Surrogate-model predictions

ML-estimated r2SCAN+rVV10 gives tetragonal Cu₂ZnSnSe₄ (001) covered by monoclinic V₂Se₉ (110) a work of interfacial separation of 0.57 J/m².

ML-estimated r2SCAN+rVV10 gives P63/mmc Hf(10-11) on Fd-3m Bi2Ir2O7(111) a work of interfacial separation of 5.63 J/m².

ML-estimated r2SCAN+rVV10 gives C2 Ni5Ge3(110) on P-62m Pd2Si(10-10) a work of interfacial separation of 3.31 J/m².

ML-estimated r2SCAN+rVV10 predicts that Re (0001) on top of KBr (110) (remark: this method failed a lab check: a work of adhesion's change between two substrates) has a work of separation (WoS) of 0.48 J/m².

ML-estimated r2SCAN+rVV10 predicts that cubic ScF₃ (100) covered by cubic CdS (100) has a work of interfacial separation of 1.14 J/m².

ML-estimated r2SCAN+rVV10 predicts that tetragonal CuAlS₂ (101) covered by cubic TiIr₃ (110) (remark: this method failed a lab check: work of separation) has a work of interfacial separation of 2.17 J/m².

ML-estimated r2SCAN+rVV10 predicts that Pm-3m PaIr3(100) on F-43m BeS(110) (remark: this method failed a lab check: work of separation) has a work of interfacial separation of 1.7 J/m².

ML-estimated r2SCAN+rVV10 predicts that R-3 Pd20Te7(11-20) on P-3m1 ZrSe2(0001) (remark: this method failed a lab check: work of separation) has a work of interfacial separation of 0.69 J/m².